Neural-network predictions for known or invented materials (not calculations):

Q: What does ML-RPBE give for a (170)-oriented Fr3RbF4 surface (space group Cmmm, orthorhombic)?
A: The CO adsorption energy using the revised PBE functional of Hammer, Hansen and Nørskov is -0.24 eV.